Estimates, from a fitted model

Columns: ML-estimated Young's modulus [GPa]; ML-estimated bulk modulus K [GPa]
Fe₄Ga₆Al₁₂Mg₅La₅: 120 79
InTi₄C₃: 300 179
NiSiN₂: 310 186
CrBCu: 290 193
Ca₂CuV₂O₈ (C2/m): 100 83
Er₂Pt₀.₆Ir₁.₄O₇: 190 192
Tm₂Yb₂Er₂Si₆O₂₁: 190 151
Ti0.87Hf0.13C: 450 240
Ni₆Ti₇B₈: 360 220
Fe₃Sc: 160 127
Cd₁.₄₅In₁.₁Ti₀.₂₂₀₅Hf₀.₂₂₉₅O₄: 140 157
C12H6Br2Ca: 17 13.8
C₀.₉₉B₀.₀₁: 1100 425
Ti₀.₉Nb₀.₁C: 470 248
HfFe4Si3 (P4/mmm): 310 204
Mg₄B₃Rh₇: 220 185
LiBaPO₄: 80 67
Li₂Se₀.₉₇S₀.₀₃: 62 34.7
AsTe3Tl3: 15 18.0
Lu₀.₆₉Sc₀.₃₁MnSi: 170 111
Ti₃Si₀.₃Ge₀.₇C₂: 320 178
Sc₂.₃La₀.₇NTe₃: 75 54
Ba₀.₉₂Ni₄Sb₇.₃Si₄.₇: 120 87
Cr₂Gd₂C₃: 170 140